# Learned estimates of DFT results for real and hypothetical materials (not calculations)

[ML-r²SCAN+rVV10] hexagonal C (0001)/orthorhombic perovskite BaTiO₃ (100) interface (remark: this method failed a lab check): work of separation = 0.43 J/m²
[ML-r²SCAN+rVV10] InAs (110)/BaWO₄ (001) interface (remark: this method failed a lab check): work of separation = 0.45 J/m²
[ML-r²SCAN+rVV10] Pd₇Se₂ (001)/Si₂N₂O (010) interface (remark: this method failed a lab check): work of separation = 1.82 J/m²
[ML-r²SCAN+rVV10] Ta₂Ni (211)/Mg₄Ta₂O₉ (0001) interface (remark: this method failed a lab check): work of separation = 1.78 J/m²
[ML-r²SCAN+rVV10] NiSi₂ (111)/V₂O₅ (001) interface (remark: this method failed a lab check): work of separation = 1.48 J/m²
[ML-r²SCAN+rVV10] TbMg (110)/CuAl₂ (101) interface (remark: this method failed a lab check): work of separation = 2.56 J/m²
[ML-r²SCAN+rVV10] LaS (100)/BaMg₂P₂ (0001) interface (remark: this method failed a lab check): work of separation = 0.93 J/m²
[ML-r²SCAN+rVV10] CaI₂ (0001)/RuB₂ (110) interface (remark: this method failed a lab check): work of separation = 0.29 J/m²